Estimated by a model fitted to DFT

estimated r2SCAN gives As migration by the vacancy mechanism in HfO2 in P21/c (monoclinic, on O's site, paired with a vacancy of O, charge -1) a migration barrier of 3.23 eV. surrogate r2SCAN gives interstitial Ge (Ge$_{i}$) diffusion in fluorite-type calcium fluoride (4+ charge state) a migration barrier of 2.39 eV. estimated r2SCAN predicts that B migration by the interstitial mechanism in GaSb in F-43m (zinc-blende, charge -1) has a migration barrier of 0.71 eV. estimated r2SCAN predicts that interstitial Br (Br$_{i}$) diffusion in zinc-blende boron arsenide (1- charge state) has a migration barrier of 1.55 eV. surrogate r2SCAN gives the Nb–vacancy pair moving on the Ti sublattice in rock-salt titanium monocarbide a migration barrier of 5.46 eV. estimated r2SCAN gives interstitial Br (Br$_{i}$) diffusion in α-quartz silicon dioxide (3+ charge state) a migration barrier of 0.68 eV. surrogate HSE06 gives interstitial P (P$_{i}$) diffusion in ordered crystalline IGZO (3+ charge state) a migration barrier of 1.63 eV. surrogate r2SCAN predicts that interstitial Ta (Ta$_{i}$) diffusion in diamond-cubic germanium (1+ charge state) has a migration barrier of 1.58 eV.